Estimates, from a fitted model

For each compound: ML-estimated formation enthalpy [eV/atom]; ML-estimated bulk modulus K [GPa]; ML-estimated Debye temperature θ_D [K]; ML-estimated Young's modulus [GPa]; ML-estimated atomic volume [Å³]
Gd3Cr, -0.04 42.4 195 58 28
Dy2Fe2O2, -1.9 132 354 164 14.5
Na2Zr, 0.12 16.7 195 18.4 33
GdCo0.97Fe0.03O2.968, -2.6 179 456 226 10.6
FeBr, -0.57 22.1 165 30.6 22
NbLi7P4, -0.8 38.5 457 74 16.5
Gd3N5, -1.2 133 369 175 14.0
MgGe2Cu (Cmcm, orthorhombic), -0.12 75 333 93 17.3